{"formula": "Mg2Be2AlCr3S10", "sg": "P-1, No. 2", "xc": "ML-r2SCAN", "separation between the lowest conduction band and the next one of the same spin [eV]": 0.06}
{"formula": "trigonal Ti6O(0001) deposited on hexagonal WSe2(0001)", "xc": "ML-r²SCAN+rVV10 with HSE06 band edges", "remark": "this method failed a lab check", "barrier height ΦBp [eV]": 0.84}
{"formula": "BeSc2Te4", "sg": "Fd-3m, No. 227", "xc": "ML-r²SCAN+rVV10", "E-modulus [GPa]": 67}
{"formula": "Sr4Dy6Ti5Ge4O31", "sg": "C2/m, No. 12", "xc": "ML-r2SCAN", "electron polaron mass [m0]": 5.5}
{"formula": "In2CdGe2", "sg": "P3, No. 143", "xc": "ML-r2SCAN", "absorption cross section per particle volume (C_abs/V) for a small sphere immersed in water, 400 to 700 nm [μm²/μm³]": 7.78}
{"formula": "CaRu2SiP", "sg": "P4/nmm, No. 129", "xc": "ML-r2SCAN", "C11 [GPa]": 238}
{"formula": "Mg7Ag2Cu", "sg": "P3m1, No. 156", "xc": "ML-r2SCAN", "real part of the relative permittivity at 633 nm": -17.2}
{"formula": "RhIr5", "sg": "P4/mmm, No. 123", "xc": "ML-r2SCAN", "αs (opaque sample) [%]": 19.3}
{"formula": "Na2FeCrO6", "sg": "P2_1/c, No. 14", "xc": "ML-r²SCAN+U shifted to the HSE06 gap", "Δn (long-wavelength limit)": 0.256}
{"formula": "CaLaRhGa", "sg": "Amm2, No. 38", "xc": "ML-r2SCAN", "450 nm reflectance [%]": 52.0}
{"formula": "V6CrGa", "sg": "R-3m", "xc": "ML-r2SCAN", "cohesive energy with SOC [eV/atom]": 4.33}
{"formula": "Ga2Ag3Zn4", "sg": "C2/m, No. 12", "xc": "ML-r2SCAN", "450 nm reflectance [%]": 76.1}